formula & symmetry & case & functional & remark & result \\
\hline
gold & - & silver dissolved at low concentration & ML-r²SCAN & - & heat of solution with respect to the pure elemental solute -0.20 eV \\
NiSr2F6 & P21/c & - & ML-HSE06 & - & ε_inf 2.16 \\
WO5Pd6 & Cmmm & - & ML-r²SCAN & - & predicted E_g 0.00 eV \\
V5La2Sb3 & P-3m1 & - & ML-r2SCAN+rVV10 & - & formation enthalpy -0.53 eV/atom \\
MnMg2Se3 & Cc & for T = 300 K & ML-r²SCAN & - & κ_L (isotopically pure) 12.7 W/(m K) \\
Ti2ScMgCN3 & R3m & - & ML-r²SCAN & - & bulk modulus B 222 GPa \\
Mg2Y & Fd-3m & - & ML-PBEsol & - & rigidity modulus 24.5 GPa \\
amorphous Si81P13Co6 oxide & - & - & ML-r2SCAN+rVV10 & a learned potential made the glass & formation energy per atom -2.84 eV/atom \\
NaMnRhO4 & P4122 & - & ML-r2SCAN+U & - & predicted E_g 1.27 eV \\
GaN & P63mc & V on Ga's site & ML-HSE06 & further charges may be stable & ε(+1/0) − E_v 1.96 eV \\
SrBa2Te3 & P-3m1 & I-on-Te substitution, in the growth environment that most promotes this defect & ML-r2SCAN+rVV10 with HSE06 band edges & further charges may be stable & defect formation energy with E_F halfway between the VBM and CBM -0.98 eV \\
Sc4Ge6IrAuC & Pmc21 & - & ML-r²SCAN & - & formation enthalpy -0.62 eV/atom \\
largely disordered Pb3Ru on amorphous ZrO2 with 2 O/nm² between them & - & - & ML-r²SCAN & a learned potential made the glass; this method failed a lab check & Φ_m,eff 4.37 eV \\
CdZnBeMgSe4 & Cmmm & - & ML-r2SCAN+rVV10 & without LO-TO splitting & top zone-centre optical mode 479 cm⁻¹ \\
SrBa3Si2 & Ibam & (110) facet, from the bulk band edges & ML-r²SCAN & - & IP 2.04 eV \\
WMo2O6 & P42/mnm & (110) surface, from the bulk band edges & ML-HSE06 & - & IP 6.14 eV \\